ML estimates (not first-principles results):

monoclinic intermetallic YIn₆Zn₂ [C2/m, #12]
functional: ML-r2SCAN meta-GGA
cohesive energy (E_coh): 2.50 eV/atom

monoclinic barium aluminum vanadium oxide BaAl₃VO₈ [C2, #5]
functional: ML-r2SCAN meta-GGA
cohesive energy (E_coh): 6.24 eV/atom

tetragonal intermetallic Sr₂PdMg₃Al₄ [P4̄m2, #115]
functional: ML-r2SCAN meta-GGA
cohesive energy (E_coh): 2.93 eV/atom

rhombohedral bismuth scandium fluoride BiScF₆ [R3̄, #148]
functional: ML-r2SCAN meta-GGA
cohesive energy (E_coh): 4.82 eV/atom

monoclinic B₁₃H₁₄Co [Pc, #7]
functional: ML-r2SCAN+rVV10
cohesive energy (E_coh): 4.37 eV/atom

RuCuMn2 [P4/mmm]
functional: ML-r2SCAN meta-GGA
cohesive energy (E_coh): 4.29 eV/atom

tetragonal Si₃Co₂Ir [P4/mmm, #123]
functional: ML-r2SCAN meta-GGA
cohesive energy (E_coh): 5.47 eV/atom

rhombohedral La₈AsSe₃S₄ [R3̄m, #166]
functional: ML-r2SCAN+rVV10
cohesive energy (E_coh): 5.93 eV/atom

monoclinic vanadium nickel silver sulfide V₃Ni₃AgS₈ [C2/m, #12]
functional: ML-r2SCAN meta-GGA
cohesive energy (E_coh): 4.41 eV/atom

monoclinic HgTe₂Se₃ [Pm, #6]
functional: ML-r2SCAN+rVV10
cohesive energy (E_coh): 2.35 eV/atom

monoclinic ZnTi₂O₂(AsO₄)₂ [P2₁/c, #14]
functional: ML-r2SCAN+rVV10
cohesive energy (E_coh): 5.30 eV/atom

V2Fe3Hf4Ru9 [Cm]
functional: ML-r2SCAN meta-GGA
cohesive energy (E_coh): 6.29 eV/atom